Rough figures, taken from calculations and perturbed at random.

The value we adopt for the approximate HSE metastable E(2−/3−) - E_VBM of the Ge–vacancy complex (Ge_Si–v_Si) in β-silicon nitride (remark: Ge_Si–v_Si can rearrange into a lower defect) is about 3.4 eV.
For the valence band lineup (Si0.75Ge0.25 measured from Si) for Si0.75Ge0.25/Si on Si0.5Ge0.5(001), the approximate HSE06 + spin-orbit coupling value is 0.07 eV.
The table lists the approximate r²SCAN E(1−/2−) - E_VBM for the Al–C complex (Al_C–C_i) in carbon (#227) as about 3.77 eV.
With exchange and correlation described by approximate r²SCAN, the migration barrier ΔE_m in all three dimensions (upper limit) for diffusion of interstitial Cu in germanium dioxide (#152, α-quartz, 1+ charge state) is 0.95 eV.
Going by approximate PBE0, the E(2+/1+) - E_VBM for Hf on Si's site next to N on O's site in alpha-quartz SiO2 (P3221) should be about 1.85 eV.
For Sn for Si in the film (site 11, with 8 Ti and 1 Si as neighbours) at a contact of amorphous Ti0.50Si0.50 on Si, sample 19, we find the approximate r²SCAN (VASP, relaxed, spin orbit: False) ΔE_seg (bulk reference) to be about 0.10 eV.
For an interstitial H atom at the Si0.75Ge0.25-on-Si(001) interface (1.69×10¹⁴ per cm²) (remark: the alloy is an ordered stand-in), we find the approximate r²SCAN interfacial interstitial energy relative to the main interface site to be about 0.01 eV.
Going by approximate HSE06 + spin-orbit coupling, the conduction band lineup (Hg0.375Cd0.625Te measured from CdTe) for the cadmium telluride–Hg0.375Cd0.625Te heterointerface, (001) orientation, at the in-plane lattice constant of CdTe should be -0.50 eV.
